Surrogate-model predictions

Crystal, Method, Remark, Work of separation [J/m²]
TaN (10-11) (P-62m) grown on cubic TbHg (110), ML-predicted r²SCAN+rVV10, -, 2.77
Cmcm HfTe5(021) on P-6m2 ZrTe(10-11), ML-predicted r²SCAN+rVV10, -, 1.55
hexagonal close-packed Lu (10-10) grown on tetragonal Cu2WS4 (001), ML-predicted r²SCAN+rVV10, this method failed a lab check: work of separation, 2.3
Im-3m Nb(110) on Pmmn Ag3Sn(100), ML-predicted r²SCAN+rVV10, -, 3.16
hexagonal Hf (0001) grown on orthorhombic Nb2B3 (111), ML-predicted r²SCAN+rVV10, -, 4.19
cubic Mo3Ga (110) grown on t-HfO2 (100), ML-predicted r²SCAN+rVV10, this method failed a lab check: work of separation, 2.17
TiN (001) on ZnAl2O4 (001) (spinel structure), ML-predicted r²SCAN+rVV10, this method failed a lab check: a work of adhesion's change between two substrates, 2.35
bct In (001) grown on hexagonal Ti2GaC (10-10), ML-predicted r²SCAN+rVV10, -, 1.67
CaCu5-type ThIr5 (10-10) grown on tetragonal NbP (001), ML-predicted r²SCAN+rVV10, -, 5.14
I4/mmm In(110) on Pbcn Rh2O3(100), ML-predicted r²SCAN+rVV10, this method failed a lab check: work of separation, 2.07
monoclinic Pt5Se4 (001) grown on WC-type ZrTe (11-20), ML-predicted r²SCAN+rVV10, -, 1.52
cubic YIr2 (100) grown on cubic Cu3VS4 (100), ML-predicted r²SCAN+rVV10, this method failed a lab check: work of separation, 2.3
R-3m As(0001) on I4/mmm TiAl3(101), ML-predicted r²SCAN+rVV10, -, 1.85
CsCl-type ErMg (110) grown on cubic Ba3SnO (110), ML-predicted r²SCAN+rVV10, -, 0.91
CuAu (101) on CaSnO3 (001) (orthorhombic perovskite structure), ML-predicted r²SCAN+rVV10, this method failed a lab check: a work of adhesion's change between two substrates, 1.19
P6/mmm YCo5(0001) on P42/mnm MoO2(101), ML-predicted r²SCAN+rVV10, -, 2.47